the (111) Ga₂ZnLi₄ surface [#63] was studied in an ML model of the study of adsorption in HSE06+D4 (starting from r²SCAN's structures), where its hydrogen adsorption energy E_ads at the HSE06-D4 level equals -0.30 eV.